Surrogate-model predictions

With estimated r2SCAN, we obtain for Mo atom at an interstitial site in charge state +2 in ZnS in F-43m (zinc-blende) a long-range migration barrier of 1.07 eV. With estimated r2SCAN, we obtain for mobile interstitial Lu [+3] in orthorhombic Si2N2O a hopping barrier for long-range diffusion of 1.43 eV. Calculations on interstitial Ti, q = +2 in ZnSe (zinc-blende) with surrogate HSE06 yield a hopping barrier for long-range diffusion of 1.25 eV. Calculations on interstitial Ti atoms in charge state +3 in polar orthorhombic HfO2 with ML-predicted HSE06 yield a migration energy of 2.9 eV. With ML-estimated r2SCAN, we obtain for interstitial As atoms in charge state +1 in zircon, ZrSiO4 a migration barrier of 0.6 eV. With surrogate r2SCAN, we obtain for substitutional H on the Co sublattice diffusing with a Co vacancy in Co in P63/mmc (hcp) a migration enthalpy of 0.65 eV. With estimated r2SCAN, we obtain for Al_Si–V_Si pair in TiSi2 in Fddd (C54) an energy barrier for diffusion (excluding formation) of 1.06 eV. With estimated HSE06, we obtain for Co migration by the interstitial mechanism in ZrO2 in P21/c (monoclinic, charge 0) a migration barrier of 2.01 eV. Calculations on Pt on interstitial sites in the +1 charge state in cuprite Cu2O with ML-predicted r2SCAN yield a migration barrier of 0.73 eV. Calculations on Pt on interstitial sites, q = +2 in CaF2 (fluorite-type) with ML-predicted HSE06 yield a diffusion barrier of 2.11 eV. With ML-estimated r2SCAN, we obtain for substitutional As on the P sublattice diffusing with a P vacancy in the -1 charge state in GaP (zinc-blende) a migration barrier of 2.72 eV. Calculations on interstitial Sn atoms with charge +2 in bulk 2H-WS2 with surrogate HSE06 yield a long-range migration barrier of 1.42 eV. With estimated r2SCAN, we obtain for the Cl_C–V_C complex [+3] in SiC in P63mc (4H) a migration barrier of 4.56 eV. With ML-r2SCAN, we obtain for Cu atom at an interstitial site, q = 0 in α-Al2O3 a migration barrier of 1.59 eV. With surrogate r2SCAN, we obtain for interstitial vanadium diffusion in gallium arsenide (triply positive) a migration barrier of 1.28 eV. With ML-predicted HSE, we obtain for interstitial vanadium diffusion in HfSiO$_4$ (hafnium(IV) silicate) in I4$_1$/amd (zircon-type, neutral) a migration barrier of 0.99 eV.